Estimates for ideal, clean interfaces

We ran ML-predicted r²SCAN+rVV10 on PdCu<sub>3</sub>(110) covered by HfW<sub>2</sub>(111) and found that its work per unit area to separate the interface into two free surfaces is 4.55 J/m².
We ran ML-predicted r²SCAN+rVV10 on Nb<sub>3</sub>Ge(100) covered by Rh(100) and found that its work per unit area to separate the interface into two free surfaces is 5.37 J/m².
We ran ML-predicted r²SCAN+rVV10 on P42/mnm IrO2(101) on Pnnm FeAs2(010) (remark: this method failed a lab check: work of separation) and found that its work per unit area to separate the interface into two free surfaces is 1.73 J/m².
We ran ML-predicted r²SCAN+rVV10 on R-3m Sb(0001) on P-6m2 ZrTe(11-20) and found that its work per unit area to separate the interface into two free surfaces is 0.86 J/m².
We ran ML-predicted r²SCAN+rVV10 on RuAl<sub>2</sub>(001) covered by NbSe<sub>2</sub>(0001) (remark: this method failed a lab check: work of separation) and found that its work per unit area to separate the interface into two free surfaces is 1.28 J/m².
When CaMg<sub>2</sub>N<sub>2</sub>(0001) covered by Ni<sub>2</sub>B(110) is calculated with ML-predicted r²SCAN+rVV10 (remark: this method failed a lab check: work of separation), the work per unit area to separate the interface into two free surfaces is 1.96 J/m².
When LiI(100) covered by TlBiS<sub>2</sub>(10-14) is calculated with ML-predicted r²SCAN+rVV10, the work per unit area to separate the interface into two free surfaces is 0.54 J/m².
We ran ML-predicted r²SCAN+rVV10 on CdZnTe<sub>2</sub>(100) [zincblende (110)] covered by Mn<sub>5</sub>Ge<sub>3</sub>(10-10) (remark: this method failed a lab check: work of separation) and found that its work per unit area to separate the interface into two free surfaces is 0.94 J/m².